Values estimated by a neural network for possibly hypothetical materials.

crystal, method, interfacial energy [J/m2]
AuIn2/InGaP2(110) metal-semiconductor junction, ML-r2SCAN, 0.73
PdH/AlN(0001) metal-semiconductor junction, ML-r2SCAN, 0.79
V3Si on AlGaAs2(110), ML-r2SCAN, 1.10
Ta5B6/GaAs(001) metal-semiconductor junction, ML-r2SCAN, 1.79
Sc5Si3/InP(110) metal-semiconductor junction, ML-r2SCAN, -0.76
Zr3Cu4Si2/3C-SiC(110) metal-semiconductor junction, ML-r2SCAN, 1.92
PdCu3 on BAs(001), ML-r2SCAN, 0.82
NbCrN/CdTe(001) metal-semiconductor junction, ML-r2SCAN, 0.32